AcHfF$_7$ [#4]; ML-r²SCAN; predicted band gap 7.60 eV
Tm3B5O12 [Pmna], Zr on Tm's site; ML-HSE06 (remark: further charges may be stable; 4f levels left out); transition level ε(+/0) measured from the VBM 4.88 eV
Ra$_4$Fe$_5$Si$_2$Ru$_2$O$_{20}$ [#62]; ML-r²SCAN; average electron effective mass 9.2 mₑ
Mo$_2$S$_3$/AlAs(001) stack; ML-r²SCAN with HSE06 band edges (remark: this method failed a lab check); φ$_{Bn}$ 1.02 eV
Pd [#139], single platinum impurity atom; ML-r²SCAN; ΔH$_{sol}$ (elemental solute reference) -0.08 eV
ScAlCO [P63mc], Si on Al's site; ML-r²SCAN with HSE06 band edges (remark: further charges may be stable); transition level ε(+/0) measured from the VBM 2.19 eV
RbHg2Pb3O2F7 [Cmcm]; ML-r²SCAN+rVV10; effective mass of holes 2.73 mₑ
LiTa$_3$O$_8$(010)/BiInO$_3$(100) [Pcca] heterojunction, fit 2; ML-r²SCAN+rVV10 with HSE06 band edges; valence-band offset (LiTa$_3$O$_8$ minus BiInO$_3$) -1.18 eV
Ac$_2$Y$_4$Ti$_3$Pb$_3$S$_{21}$ [#46], (211) slab; ML-r²SCAN; ionization potential (IP) 5.55 eV
Mg$_2$ZrFe$_5$Pt$_{16}$ [#217], (110) slab; an ML model of the study of adsorption in HSE06 (starting from r²SCAN's structures); E$_{ad}$ of H using HSE06 -0.72 eV
S$_{0.74}$As$_{0.18}$Ge$_{0.05}$Si$_{0.03}$ glass; ML-r²SCAN+D3 (remark: a learned potential made the glass); energy of formation -0.09 eV atom⁻¹
Mg3VO4 [P2/c], (121) surface, from the bulk band edges; ML-HSE06; ionization potential (IP) 2.90 eV
TiH$_2$(101) deposited on MnO$_2$(100); ML-r²SCAN+rVV10 with HSE06 band edges (remark: this method failed a lab check); φ$_{Bn}$ 0.18 eV
MgS/In$_x$Ga$_{1-x}$As (x = 0.25) interface on In$_{0.375}$Ga$_{0.625}$As(001); ML-HSE06 + spin-orbit coupling (remark: this method failed a lab check); conduction-band offset (In$_{0.25}$Ga$_{0.75}$As minus MgS) -0.99 eV
SiO$_2$(101) [I-42d]/MgWO$_4$(010) heterojunction; ML-r²SCAN+rVV10 with HSE06 band edges; valence-band offset (SiO$_2$ minus MgWO$_4$) -0.37 eV
Li$_5$TaO$_5$ [#12], Pm on the Li site; ML-r²SCAN with HSE06 band edges (remark: further charges may be stable; 4f levels left out); transition level ε(+/0) measured from the VBM 4.83 eV
NiScAlO$_4$ [#63]; ML-r²SCAN; enthalpy of formation -2.82 eV atom⁻¹
Si$_{0.67}$La$_{0.18}$Al$_{0.1}$Na$_{0.05}$O$_x$ glass; ML-r²SCAN+rVV10 (remark: a learned potential made the glass); gravimetric density 3.20 g/cm^3
Cs$_2$Zn(H$_2$P$_2$O$_7$)$_2$·2H$_2$O [#2], Cl on the O site, under the most favorable growth conditions for the defect; ML-r²SCAN with HSE06 band edges (remark: further charges may be stable); energy of defect formation with the Fermi level at the gap centre 1.65 eV
BaWTeO$_5$F$_2$ [#14], antisite O on the F sublattice; ML-r²SCAN with HSE06 band edges (remark: further charges may be stable); transition level ε(0/-) measured from the VBM 1.29 eV
C$_5$H$_6$O$_4$Cd [#8]; ML-r²SCAN+rVV10; shear modulus 11.4 GPa
CsLiCaP$_2$O$_7$ [#14], (001) slab, from the bulk band edges; ML-HSE06; ionization potential (IP) 7.14 eV
Ac12H28Br2CuN4O2 [P-1]; ML-r²SCAN+rVV10; effective mass of holes 5.9 mₑ
Sb$_6$YPd$_{17}$ [#62], neutral Pd vacancy, Pd-rich; ML-r²SCAN; defect formation energy 0.39 eV
Ta$_{0.92}$La$_{0.08}$O$_x$ glass; ML-r²SCAN+rVV10 (remark: a learned potential made the glass); gravimetric density 7.45 g/cm^3
Hf$_6$BiH$_2$N$_3$ [#164], neutral N vacancy, N-rich; ML-r²SCAN; defect formation energy 3.39 eV
AlAs0.6875P0.3125/In0.125Al0.875As on In0.5Al0.5As(001); ML-HSE06 + spin-orbit coupling (remark: this method failed a lab check); conduction-band offset (In$_{0.125}$Al$_{0.875}$As minus AlAs$_{0.6875}$P$_{0.3125}$) 0.25 eV
BiGa2AlSe6 [C2/c]; ML-r²SCAN and r²SCAN+rVV10; low-frequency dielectric constant 13.6
Re2Pd [Immm]; ML-r²SCAN; shear modulus 155 GPa
WN/CdS(0001) stack; ML-r²SCAN; interfacial energy -0.77 J/m²
WC [#139]; ML-r²SCAN, quasi-harmonic to first order; mean linear thermal expansion coefficient at 300 K from r2SCAN 4.3 10⁻⁶/K
Sc2Po5O13 [P-1], (001) surface, from the bulk band edges; ML-r²SCAN+rVV10; ionization potential (IP) 5.21 eV